Machine-learning estimates, not calculations

anatase TiO2, Cl_O-P_O pair | surrogate HSE06 | charge-neutral pair binding energy 1.47 eV
orthorhombic Si2N2O, Sc-on-Si substitution adjacent to substitutional Ag on the Si site | estimated HSE06 (remark: shallow levels aren't counted) | 0/-1 ionization level above the VBM 1.21 eV
zinc-blende ZnSe, Ta replacing a Zn atom paired with interstitial Be | estimated HSE06 (remark: shallow levels aren't counted) | transition level below conduction band (+3/+2) 1.15 eV
wurtzite GaN, In_Ga-O_i pair | ML-estimated HSE06 | binding energy for E_F pinned at the valence band's top -0.1 eV
HfZrO4 in Pc, La-on-Zr substitution directly beside the Sc-on-Hf substitution, an ordered alloy | ML-predicted HSE06 | complex binding energy, La_Zr(+1) + Sc_Hf(+1) → La_Zr–Sc_Hf(+2) 1.06 eV
bulk 2H-MoS2, complex of one F atom in place of a host S atom and substitutional Sn on the Mo site at nearest-neighbour separation | surrogate HSE06 | complex binding energy for total charge -2 0.75 eV
HfO2 in P21/c, N_i [+3], monoclinic | estimated r2SCAN | rate-limiting migration barrier 1.91 eV
InGaZnO4 in P2/m, Fe substituting for Zn adjacent to Sn on the In sublattice, an ordered alloy | surrogate HSE06 | binding energy of the pair in charge state +1 0 eV
4H-SiC, Be occupying one Si site as a nearest neighbour of Sb substituting for Si | ML-HSE06 (remark: shallow levels aren't counted) | transition level above valence band (0/-1) 0.71 eV
monoclinic ZrO2 in P21/c, complex of P substituting for Zr and Sc replacing a Zr atom | estimated HSE06 | complex binding energy for total charge +2 0.37 eV
tetragonal SrTiO3 in I4/mcm, Ga_Sr-La_Ti complex | ML-predicted HSE06 | charge-conserving binding energy for Ga_Sr(+1) + La_Ti(+1) → Ga_Sr–La_Ti(+2) 0.58 eV
rock-salt MgO, P_O–V_O pair carrying total charge +3 | ML-estimated HSE06 | migration barrier 2.52 eV
rhombohedral LaAlO3 in R-3c, P on Al's site next to interstitial vanadium (V, which isn't a vacancy) | surrogate HSE | binding energy Eb (energy released on pairing) for (P_Al–vanadium_i)[-] from P_Al[0] + vanadium_i[-] 1.45 eV
zircon-type HfSiO4, 1NN complex of Zr on the Hf sublattice with Al on the Si sublattice | ML-predicted HSE06 | binding energy of the pair in charge state 0 0.08 eV
zinc-blende AlAs, mobile interstitial Ga with charge +1 | surrogate HSE06 | migration enthalpy 1.18 eV
wurtzite AlN, interstitially diffusing Ge [-2] | ML-estimated HSE06 | migration barrier 1.63 eV
zinc-blende InP, substitutional Ba on the In sublattice paired with substitutional P on the In sublattice | surrogate HSE06 | binding energy of the complex formed via Ba_In(-1) + P_In(0) → Ba_In–P_In(-1) 0.61 eV
β-Ga2O3, Br at a site normally held by O paired with an interstitial Cl atom at nearest-neighbour distance | ML-estimated HSE06 | binding energy (positive if they attract) (Br_O(+1) + Cl_i(+1) → Br_O–Cl_i(+2)) -0.32 eV
zinc-blende GaAs in F-43m, complex of beryllium on the gallium site and an extra, interstitial carbon atom | surrogate HSE06 (remark: shallow levels aren't counted) | +1/0 level, VBM-referenced 0.46 eV
bixbyite Sc2O3, C on Sc's site next to Mg on Sc's site | ML-predicted HSE06 (remark: shallow levels aren't counted) | +1/0 level, VBM-referenced 1.03 eV
silicon, extra Mn atom between lattice sites with one Sn atom in place of a host Si atom as its nearest neighbour | ML-HSE06 | equilibrium binding energy at mid-gap 0.17 eV
α-Al2O3, lanthanum on the aluminum site paired with a sulfur atom occupying an oxygen site | ML-estimated HSE06 | binding energy for La_Al(+1) + S_O(+3) → La_Al–S_O(+4) 1.87 eV
rutile SnO2 in P42/mnm, In_Sn-In_Sn pair | estimated HSE06 (remark: shallow levels aren't counted) | transition level above valence band (+1/0) 0.13 eV
Y2O3 in Ia-3, interstitial P diffusion, bixbyite, charge +5 | estimated HSE06 | rate-limiting migration barrier 2.58 eV